compound & functional & interfacial energy σ [J/m2] \\
\hline
TiSi2 on GaSb(110) & ML-r²SCAN & 1.24 \\
Pt3In/InP(001) contact & ML-r²SCAN & 0.12 \\
InBi on AlGaSb2(001) & ML-r²SCAN & 0.33 \\
AuGa2 on Si(001), with segregated Au & ML-r²SCAN & 0.72 \\
Ru2B3/ZnO(000-1) contact & ML-r²SCAN & 0.33 \\
PdCu on N-terminated diamond(001) & ML-r²SCAN & 3.95 \\
ZrH/Ge(001) contact & ML-r²SCAN & -0.32 \\
MoSi2/InGaP2(110) contact & ML-r²SCAN & 1.77 \\
VB2/BP(110) contact & ML-r²SCAN & 2.33 \\
Nb3Ge on AlAs(001) & ML-r²SCAN & 0.78 \\
YC2/GaSb(110) contact & ML-r²SCAN & -0.13 \\
Sc5Pb3 on Ga2AsSb(001) & ML-r²SCAN & -0.80 \\
TiNi/Ge(001) contact & ML-r²SCAN & 0.22 \\
SrSi on GaP(001) & ML-r²SCAN & -0.34 \\
Ho/InP(110) contact & ML-r²SCAN & -3.78 \\
V3Pd/Ge(001) contact & ML-r²SCAN & 0.54 \\